crystal & symmetry & method & εs \\
\hline
triclinic In3TaO7 (indium tantalum oxide) & P-1, #2 & ML-DFT (r2SCAN) & 41.3 \\